Surrogate-model predictions

Within surrogate r2SCAN+rVV10, As2O5(100) [P212121]/PbS(100) [Fm-3m] is found to have a work of separation of 1.3 J/m². YRh2(111) [Fd-3m]/Mg4Nb2O9(0001) [P-3c1] was studied in surrogate r2SCAN+rVV10 (remark: this method failed a lab check: work of separation), where its work of separation equals 2.5 J/m². Within surrogate r2SCAN+rVV10, P-31c Ti6O(0001) on P63/mmc NiSb(0001) is found to have a work of separation of 4.3 J/m². Within surrogate r2SCAN+rVV10, ScSi(001) [Cmcm]/Ti5Si3(10-10) [P63/mcm] is found to have a work of separation of 3 J/m². Cu(111) [Fm-3m]/PdSi(101) [Pnma] was studied in surrogate r2SCAN+rVV10, where its work of separation equals 2.8 J/m². YSi2(001) [I41/amd]/Ni(100) [Fm-3m] was studied in surrogate r2SCAN+rVV10, where its work of separation equals 4.1 J/m². CaAg(001) [Cmcm]/SrWO4(001) [I41/a] was studied in surrogate r2SCAN+rVV10 (remark: this method failed a lab check: work of separation), where its work of separation equals 0.9 J/m². CaMg2As2(0001) [P-3m1]/Na3As(0001) [P63/mmc] was studied in surrogate r2SCAN+rVV10, where its work of separation equals 0.6 J/m². Within surrogate r2SCAN+rVV10, NiGe(001) [Pnma]/LaBO3(101) [Pnma] (remark: this method failed a lab check: work of separation) is found to have a work of separation of 0.8 J/m². Within surrogate r2SCAN+rVV10, Mo5Ge3(101) [I4/mcm]/Os(0001) [P63/mmc] is found to have a work of separation of 4.9 J/m². TaB(010) [Cmcm]/CaSc2O4(100) [Pnma] was studied in surrogate r2SCAN+rVV10 (remark: this method failed a lab check: work of separation), where its work of separation equals 1.7 J/m². Within surrogate r2SCAN+rVV10, P4/mmm CuAu(110) on Im-3m Nb(110) is found to have a work of separation of 4 J/m². Fm-3m TaC(100) on Pbam Pb3O4(100) was studied in surrogate r2SCAN+rVV10 (remark: this method failed a lab check: work of separation), where its work of separation equals 2.3 J/m². Within surrogate r2SCAN+rVV10, Zr3AlN(001) [Cmcm]/CaMg2As2(10-11) [P-3m1] (remark: this method failed a lab check: work of separation) is found to have a work of separation of 1.4 J/m². P63/mmc Ti2AlC(0001) on P-4m2 AlInP2(100) [zincblende (110)] was studied in surrogate r2SCAN+rVV10 (remark: this method failed a lab check: work of separation), where its work of separation equals 3 J/m². Within surrogate r2SCAN+rVV10, Mo(111) [Im-3m]/NiGe(101) [Pnma] is found to have a work of separation of 3.8 J/m². Within surrogate r2SCAN+rVV10, Pd4S(100) [P-421c]/FeNi3(111) [Pm-3m] is found to have a work of separation of 3.5 J/m². Within surrogate r2SCAN+rVV10, I41md TaP(101) on Fm-3m VN(100) is found to have a work of separation of 1.7 J/m². Within surrogate r2SCAN+rVV10, MoTe2(001) [P21/m]/TaB2(0001) [P6/mmm] is found to have a work of separation of 1.7 J/m². NaNO3(10-11) [R-3c]/C(110) [Fd-3m] was studied in surrogate r2SCAN+rVV10, where its work of separation equals 0.4 J/m². Within surrogate r2SCAN+rVV10, CuAlO2(01-12) [R-3m]/ZnSe(110) [F-43m] is found to have a work of separation of 0.4 J/m². Sr3GaN3(0001) [P63/m]/Ag2BaS2(0001) [P-3m1] was studied in surrogate r2SCAN+rVV10, where its work of separation equals 1.4 J/m². Within surrogate r2SCAN+rVV10, Fm-3m Rh2P(111) on P4/nmm PaAs2(001) is found to have a work of separation of 2.1 J/m². Within surrogate r2SCAN+rVV10, Sc3InN(110) [Pm-3m]/InSb(110) [F-43m] (remark: this method failed a lab check: work of separation) is found to have a work of separation of 2 J/m².